Approximate values: calculated results with some random noise added.

Within the approximate DFT (r2SCAN) approximation, the (0 0 1) in-plane migration barrier for germanium diffusing interstitially in zinc oxide (P6_3mc, hexagonal, wurtzite, 4+ charge state) (remark: In r2SCAN a form with the displaced host atom further from the guest, or the host further rearranged, lies up to 0.5 eV below the lowest compact form) takes the value 2.0 eV.
System: the oxygen self-interstitial paired with an interstitial hydrogen atom in α-quartz silica (remark: H_i–O_i(-3) may not be converged; at or just beyond a band edge in HSE06); functional: approximate DFT (r2SCAN); (−/3−) charge transition level above the VBM: about 7.29 eV.
Evaluating the highest transition state energy for dopant hopping for vacancy-assisted diffusion of substitutional nickel on tantalum sites in tantalum (Im-3m, cubic, bcc) with approximate DFT (r2SCAN) gives about 1.97 eV.
Method: approximate DFT (r2SCAN); property: (+/0) charge transition level above the VBM; structure: a manganese substitutional on gallium paired with an aluminum substitutional on gallium in alpha-gallium nitride; value: about 0.7 eV.
For Br as an interstitial at the interface of Si0.5Ge0.5 on Si(111) (0.65×10¹⁴ per cm²) (remark: another sort of site lies lower; the alloy is an ordered stand-in), approximate DFT (r2SCAN) gives the E(solute at interface) − E(solute in bulk Si0.5Ge0.5) as 0.11 eV.
Question: For PtSeS on WSSe (remark: this method failed a lab check: barrier for holes), what is the ΔEv (WSSe relative to PtSeS) in approximate r2SCAN+rVV10 with HSE06 band edges? Answer: about 1.42 eV.
With the approximate r2SCAN (Ansatz, unrelaxed) functional, the E_seg relative to the bulk for substitutional B on Si site 2 of plane 3, with 4 Si nearest neighbors, in sample 10 of an amorphous Ti0.50Si0.50 contact to Si works out to about -0.5 eV.
System: the BiOCl/LaOBr vdW heterojunction (remark: this method failed a lab check: barrier for holes); functional: approximate r2SCAN+rVV10 with HSE06 band edges; ΔEv (LaOBr relative to BiOCl): about 0.56 eV.
We consider Zn migration by the interstitial mechanism in SiO2 (P3221, α-quartz, charge +2), for which the approximate DFT (r2SCAN) migration energy along [0 0 1] is 0.07 eV.
Result for H as an interstitial at the interface of Ge on Si(111) (1.95×10¹⁴ per cm²), approximate hybrid DFT (HSE06) level, energy of segregation from the germanium interior to the interface: -0.06 eV.
For a sulfur substitutional on oxygen paired with a carbon substitutional on oxygen in baddeleyite-type hafnium oxide (remark: C_O–S_O(+4) may not be converged; a level of C_O–S_O may be missing), approximate DFT (r2SCAN) gives the (4+/2+) charge transition level above the VBM as 1.47 eV.
Density functional theory with approximate dielectric-dependent hybrid + SOC puts the ΔEv (NaNbO3 relative to Ba0.5Pb0.5TiO3) for NaNbO3/Ba0.5Pb0.5TiO3 on Ba0.5Pb0.5TiO3(001) at about -0.67 eV.
